InNiAl (space group P-62m) was studied in ML-r²SCAN, where its plasma frequency equals 5.46 eV.
Within ML-r²SCAN, Li4Rh2B (space group I4/mmm) is found to have a plasma frequency of 4.74 eV.
Within ML-r²SCAN, from the Fermi surface, Mn2NiRh5 (space group Pbam) is found to have a mean plasma frequency of 4.48 eV.
V5NiGa4 (space group P4/mmm) was studied in ML-r²SCAN, where its plasma frequency equals 3.19 eV.